crystal & symmetry & case & theory & remark & result \\
\hline
monoclinic RbTlBiF6 & P2_1/c & (100) facet & ML-r2SCAN & - & VBM depth below vacuum 6.71 eV \\
magnesium fluoride (100) with a CuZn (110) overlayer & - & - & ML-r2SCAN+rVV10 with HSE06 band edges & - & Schottky barrier to the conduction band 2.70 eV \\
tetragonal Zr4MnPd & P4/mcc & - & ML-HSE06 & - & estimated E_gap 0.00 eV \\
orthorhombic Tm8Si2Mo4O21 & Pbam & - & ML-r2SCAN and HSE06 & - & static k value 14.7 \\
AgZnGaTe3 & P2/c & - & ML-r2SCAN+rVV10 & - & bulk modulus B_0 41.7 GPa \\
CaZn3O4 & Pmn21 & (010) surface & ML-r2SCAN & - & VBM depth below vacuum 5.13 eV \\
Mg2InPN4 & Pmn21 & Sn on In's site & ML-DD-RSH-CAM & further charges may be stable & acceptor ionization energy (0/−) 3.77 eV \\
Cu3Al (100) [Pmmn] on top of LaPb3 (111) [Pm-3m] & - & - & ML-r2SCAN+rVV10 & this method failed a lab check & work of separation per unit area 1.84 J/m2 \\